Output of a DFT surrogate (not first-principles results).

Ti(10-11)/monolayer MoTe2 junction; ML-r2SCAN+rVV10 with HSE06 band edges (remark: this method failed a lab check); Schottky barrier to the conduction band: 0.67 eV
Co(10-10)/monolayer Bi2Se3 junction; ML-r2SCAN+rVV10 with HSE06 band edges (remark: this method failed a lab check); Schottky barrier to the conduction band: -0.58 eV